Output of a DFT surrogate for known or invented materials

monoclinic O5 Sc3 (P2_1/c) by ML-HSE06 (remark: without LO-TO splitting) -> highest zone-center phonon frequency 814 cm⁻¹
monoclinic La2 Pd1 S5 (P2_1) by ML-r2SCAN+rVV10 (remark: without LO-TO splitting) -> highest zone-center phonon frequency 399 cm⁻¹